ML-r²SCAN predicts that (ZrO2)0.742(Ta2O5)0.176(Al2O3)0.082 glass (remark: a learned potential made the glass) has a static dielectric constant of 20.